C2/m CuAl(001) on Fm-3m RbI(100) by ML-r2SCAN+rVV10 (remark: this method failed a lab check) → work of separation 0.5 J m⁻²
orthorhombic Ca$_{3}$SiO (001)/tetragonal WO$_{3}$ (001) by ML-r2SCAN+rVV10 (remark: this method failed a lab check) → work of separation 2.0 J m⁻²
monoclinic HfTe$_{3}$ (001)/tetragonal LaOBr (001) by ML-r2SCAN+rVV10 (remark: this method failed a lab check) → work of separation 0.2 J m⁻²
cubic NbC (100)/rock-salt InTe (100) by ML-r2SCAN+rVV10 (remark: this method failed a lab check) → work of separation 0.9 J m⁻²
hexagonal Ru (10$\bar{1}$0)/cubic Lu$_{2}$O$_{3}$ (110) by ML-r2SCAN+rVV10 (remark: this method failed a lab check) → work of separation 1.9 J m⁻²
hexagonal Ni$_{3}$N (10$\bar{1}$1)/trigonal CaMg$_{2}$Bi$_{2}$ (0001) by ML-r2SCAN+rVV10 (remark: this method failed a lab check) → work of separation 2.5 J m⁻²
P-6m2 WN(10-10) on P63/mmc WSe2(0001) by ML-r2SCAN+rVV10 (remark: this method failed a lab check) → work of separation 0.4 J m⁻²
Pm-3m ZrRu(100) on Cmcm NbB(010), fit 3 by ML-r2SCAN+rVV10 (remark: this method failed a lab check) → work of separation 5.5 J m⁻²
CrB-type TaB (010)/orthorhombic Pd$_{3}$B (010) by ML-r2SCAN+rVV10 (remark: this method failed a lab check) → work of separation 4.8 J m⁻²
tetragonal CuBSe$_{2}$ (101)/SiC (110) (F$\bar{4}$3m) by ML-r2SCAN+rVV10 (remark: this method failed a lab check) → work of separation 1.7 J m⁻²
orthorhombic PtSi (101)/orthorhombic BaTiO$_{3}$ (010) by ML-r2SCAN+rVV10 (remark: this method failed a lab check) → work of separation 1.2 J m⁻²
cubic CdS (100)/hexagonal MoSe$_{2}$ (0001) by ML-r2SCAN+rVV10 (remark: this method failed a lab check) → work of separation 0.3 J m⁻²
C15 ZrW$_{2}$ (100)/tetragonal W$_{5}$Si$_{3}$ (110) by ML-r2SCAN+rVV10 (remark: this method failed a lab check) → work of separation 5.6 J m⁻²
P63/mmc WS2(0001) on I-42d CuBSe2(101) by ML-r2SCAN+rVV10 (remark: this method failed a lab check) → work of separation 0.4 J m⁻²
tetragonal TiAl$_{3}$ (001)/hexagonal Zr$_{3}$Al$_{3}$C$_{5}$ (0001) by ML-r2SCAN+rVV10 (remark: this method failed a lab check) → work of separation 2.9 J m⁻²
tetragonal Y$_{2}$BiO$_{2}$ (103)/cubic In$_{2}$O$_{3}$ (100) by ML-r2SCAN+rVV10 (remark: this method failed a lab check) → work of separation 2.0 J m⁻²